Estimates for ideal, clean interfaces

compound, functional, interface separation energy [J/m²]
film of Fm-3m TbTe(100) on I-43m Pd16S7(110), ML-predicted r²SCAN+rVV10, 2.16